Machine-learning estimates, not calculations

1. Fddd TiSi2(010) on Fm-3m TiN(100): estimated r²SCAN+rVV10 ideal work of separation 1.41 J m-2